According to ML-DFT (r2SCAN), La$_{2}$BGa$_{4}$ (No. 38) has a light transmittance τ$_{v}$ of a 10 nm layer of 20 %.

At the ML-r2SCAN+U level, Cu$_{3}$PtCr$_{4}$O$_{12}$ (No. 204) shows a light transmittance τ$_{v}$ of a 10 nm layer of 69 %.